Neural-network predictions (not calculations)

Rh3BiSnY5Sr [P-6m2] | ML-r²SCAN | R(450 nm) 43.3 %
Pt12GeAl3 [Pmmm] | ML-r²SCAN | R(450 nm) 62.4 %
Y2In2Si2Ni7Pt3 [P3m1] | ML-r²SCAN | R(450 nm) 48.0 %
Cu2P3 [P-6m2] | ML-r²SCAN | R(450 nm) 42.0 %
Ni10Ga2Zn3Mg5 [P21] | ML-r²SCAN | R(450 nm) 42.1 %
Ga7Co3Ir [Cmce] | ML-r²SCAN | R(450 nm) 44.1 %
CoAgAu6Y2 [R-3m] | ML-r²SCAN | R(450 nm) 52.2 %
Au12Pd5MgSr9 [R-3m] | ML-r²SCAN | R(450 nm) 44.3 %
RhNiAgSi2 [I-4m2] | ML-r²SCAN | R(450 nm) 45.6 %
Rh2SnNi3In3Y [P42/mmc] | ML-r²SCAN | R(450 nm) 44.4 %
In5Ag5Mg2 [Pmmm] | ML-r²SCAN | R(450 nm) 76.0 %
LaSc2Al [P4/mmm] | ML-r²SCAN | R(450 nm) 59.3 %
SrAg6Si2 [P4/mmm] | ML-r²SCAN | R(450 nm) 55.1 %
GaZr6C4 [Cmcm] | ML-r²SCAN | R(450 nm) 43.6 %
CaLaNi2Zn2 [P-3m1] | ML-r²SCAN | R(450 nm) 57.9 %
Cu2Pd8Pt [Pmmm] | ML-r²SCAN | R(450 nm) 64.8 %